Estimated by a model fitted to DFT

crystal, space group, system, theory, result
alpha-Al2O3, R-3c, complex of a Cr interstitial defect and a F interstitial defect, ML-predicted HSE, pair binding energy for (Cr(i)-F(i))^{2-} formed from Cr(i)^{-} + F(i)^{-} (positive if bound) 0.1 eV
A-type La2O3, -, complex of Al at the La position and Ga at the La position, ML-estimated HSE, pair binding energy for (Al(La)-Ga(La))^{0} formed from Al(La)^{0} + Ga(La)^{0} (positive if bound) 0.26 eV
c-In2O3, -, complex of P at the O position and a N interstitial defect, estimated HSE, pair binding energy for neutral defects (positive if bound) 1.59 eV
2H-WSe2, -, complex of S at the Se position and a H interstitial defect, surrogate HSE, pair binding energy for neutral defects (positive if bound) 0.06 eV
monoclinic HfO2, P21/c, Si on Hf's site next to interstitial C, ML-estimated HSE, pair binding energy for (Si(Hf)-C(i))^{0} formed from Si(Hf)^{0} + C(i)^{0} (positive if bound) 2.19 eV
MgO, -, complex of Sr at the Mg position and Sr at the Mg position, surrogate HSE, pair binding energy for neutral defects (positive if bound) -0.03 eV
ZnO, -, complex of Li at the Zn position and Zr at the Zn position, surrogate HSE, pair binding energy for neutral defects (positive if bound) 3.51 eV
baddeleyite (ZrO2), -, complex of Ga at the Zr position and Na at the Zr position, surrogate HSE, pair binding energy for (Ga(Zr)-Na(Zr))^{0} formed from Ga(Zr)^{-} + Na(Zr)^{+} (positive if bound) 1.25 eV
Si, -, complex of a substitutional Ag atom and an O interstitial defect, surrogate HSE, pair binding energy for Fermi level in the middle of the gap (positive if bound) 0.5 eV
GaSb, -, complex of P at the Ga position and Si at the Ga position, ML-HSE, pair binding energy for (P(Ga)-Si(Ga))^{3+} formed from P(Ga)^{2+} + Si(Ga)^{+} (positive if bound) -0.42 eV
4H-SiC, -, complex of Cl at the C position and Sc at the Si position, ML-estimated HSE, pair binding energy for (Cl(C)-Sc(Si))^{2+} formed from Cl(C)^{3+} + Sc(Si)^{-} (positive if bound) 2.28 eV
ZrHfO4, Pc, "complex of Na at the Zr position and Zn at the Zr position, an ordered alloy", ML-HSE, pair binding energy for Fermi level at the conduction band minimum (positive if bound) -0.82 eV
cuprite (Cu2O), -, complex of a Cr interstitial defect and the Cu self-interstitial, surrogate HSE, pair binding energy for Fermi level at the conduction band minimum (positive if bound) 0.81 eV
anatase TiO2, -, complex of As at the O position and a F interstitial defect, ML-estimated HSE, pair binding energy for neutral defects (positive if bound) 2.13 eV
monoclinic Ga2O3, -, complex of La at the Ga position and Ta at the Ga position, ML-estimated HSE, pair binding energy for neutral defects (positive if bound) 0.17 eV
β-Si3N4, P63/m, complex of Nb at the Si position and Sr at the Si position, ML-HSE, pair binding energy for (Nb(Si)-Sr(Si))^{2+} formed from Nb(Si)^{+} + Sr(Si)^{+} (positive if bound) 0.29 eV
zinc-blende GaP, F-43m, Y on Ga's site next to a vacancy of Ga, surrogate HSE, pair binding energy for (Y(Ga)-V(Ga))^{-} formed from Y(Ga)^{0} + V(Ga)^{-} (positive if bound) 0.5 eV
CuAu-I ordered InGaAs2, P-4m2, "C on As's site next to Ge on In's site, an ordered alloy", ML-HSE, pair binding energy for (C(As)-Ge(In))^{0} formed from C(As)^{-} + Ge(In)^{+} (positive if bound) 0.26 eV
BN, F-43m, complex of Br at the N position and a Cr interstitial defect, surrogate HSE, pair binding energy for (Br(N)-Cr(i))^{3+} formed from Br(N)^{2+} + Cr(i)^{+} (positive if bound) -1.43 eV
bromellite (BeO), -, complex of Ca at the Be position and Sc at the Be position, ML-estimated HSE, pair binding energy for neutral defects (positive if bound) 0.47 eV
CdTe, -, complex of Ag at the Cd position and the Te self-interstitial, ML-HSE, pair binding energy for (Ag(Cd)-Te(i))^{0} formed from Ag(Cd)^{-} + Te(i)^{+} (positive if bound) 0.55 eV
GaN, -, complex of As at the Ga position and a vanadium interstitial defect, ML-HSE, pair binding energy for (As(Ga)-vanadium(i))^{3+} formed from As(Ga)^{2+} + vanadium(i)^{+} (positive if bound) -0.52 eV
alpha-quartz GeO2, P3121, complex of a vacancy on the Ge sublattice and a Mn interstitial defect, estimated HSE, pair binding energy for neutral defects (positive if bound) 6.07 eV
AlN, -, complex of Cl at the N position and Zr at the Al position, ML-estimated HSE, pair binding energy for (Cl(N)-Zr(Al))^{+} formed from Cl(N)^{+} + Zr(Al)^{0} (positive if bound) 1.56 eV